Output of a DFT surrogate for known or invented materials (not first-principles results)

ML-DFT (r2SCAN) run on Na5Ge3 [P63/mcm, hexagonal] finished: mean linear CTE at 300 K = 32.4 ×10⁻⁶ K⁻¹
ML-HSE06 + spin-orbit coupling run on In0.1875Ga0.8125N/In0.125Al0.875N on AlN(0001) (remark: this method failed a lab check) finished: conduction-band offset (In0.125Al0.875N minus In0.1875Ga0.8125N) = 1.16 eV